* hexagonal InGaGe₃P₈ [P6₃mc, No. 186]: ML-HSE06 predicted band gap Eg 0.79 eV
* non-crystalline ZnO-Ga₂O₃ (molar ratio 67.5:32.5): ML-r²SCAN+rVV10 (remark: a learned potential made the glass) modulus of elasticity 96 GPa
* rhombohedral Hf₂Zn₃SiWN₂ [R3̄m, No. 166]: ML-r²SCAN room-temperature resistivity 39.9 uOhm cm
* Nb(110) on top of N-terminated ε-TaN-structured TaN(112̄1): ML-r²SCAN+rVV10 (remark: this method failed a lab check) ideal work of separation (W_sep) 4.04 J/m²
* ZrTiS₄ in bilayer form: ML-r²SCAN+rVV10 (remark: this method failed a lab check) interfacial work of separation 0.296 J/m²
* junction between InAs and InAlAs (In fraction 0.6875) (substrate: AlP₀.₂₅Sb₀.₇₅(001)): ML-HSE06+SOC (remark: this method failed a lab check) valence band offset of InAs with respect to In₀.₆₈₇₅Al₀.₃₁₂₅As 0.21 eV
* CsMgP [P4/nmm], (001) surface: ML-r²SCAN+rVV10 ionization potential (IP) 1.46 eV
* Ni3TeO6 [P21/c]: ML-HSE06 static dielectric constant κ 11.4